Estimates, from a fitted model

By comparison, the ML-estimated bulk modulus of Co12As5 is 165 GPa. By comparison, the ML-estimated bulk modulus of AgGe2P3 is 76 GPa. By comparison, the ML-estimated bulk modulus of CaCu2Se4 is 37.8 GPa. By comparison, the ML-estimated bulk modulus of CrCsSe2 is 50 GPa. By comparison, the ML-estimated bulk modulus of Sc2SeS6 is 29.9 GPa. By comparison, the ML-estimated bulk modulus of CdAl2Si2O8 is 171 GPa.